Estimated by a model fitted to DFT

1. AlO2H(100) [Pnma] covered by palladium(111) [Fm-3m]: ML-r²SCAN+rVV10 (remark: this method failed a lab check: work of separation) work of separation 0.58 J/m²
2. zirconia(110) [Fm-3m] covered by LaGa2(10-11) [P6/mmm]: ML-r²SCAN+rVV10 (remark: this method failed a lab check: work of separation) work of separation 1.22 J/m²
3. scandium vanadate (100) [I4_1/amd] covered by Zr3GeO8(101) [I-42m]: ML-r²SCAN+rVV10 work of separation 0.99 J/m²
4. zirconium diboride (0001) [P6/mmm] covered by ruthenium aluminide (110) [Pm-3m]: ML-r²SCAN+rVV10 work of separation 4.96 J/m²
5. molybdenum(110)/PtCoO2(01−12) stack: ML-r²SCAN+rVV10 (remark: this method has passed no lab check, and failed one on pairs that react) work of separation 3.93 J/m²
6. LiPd(10-10) [P-6m2] covered by scandium trialuminide (110) [Pm-3m]: ML-r²SCAN+rVV10 work of separation 3.75 J/m²
7. ruthenium monosilicide (100) [P2_13] covered by gallium oxide (100) [C2/m]: ML-r²SCAN+rVV10 work of separation 0.91 J/m²
8. cadmium(10-10) [P6_3/mmc] covered by strontium(10-10) [P6_3/mmc]: ML-r²SCAN+rVV10 work of separation 1.45 J/m²
9. Ba2TiSi2O8(100) [P4bm] covered by titanium(10-11) [P6_3/mmc]: ML-r²SCAN+rVV10 (remark: this method failed a lab check: work of separation) work of separation 1.48 J/m²
10. AlTi4N3(0001) [P6_3/mmc] covered by PrPt2(110) [Fd-3m]: ML-r²SCAN+rVV10 work of separation 4.2 J/m²
11. Fdd2 Sr3P4(010) on P42/mnm SnO2(101): ML-r²SCAN+rVV10 work of separation 1.5 J/m²
12. P4/mmm MnAl(001) on P-3m1 CaZn2P2(0001): ML-r²SCAN+rVV10 (remark: this method failed a lab check: work of separation) work of separation 2.08 J/m²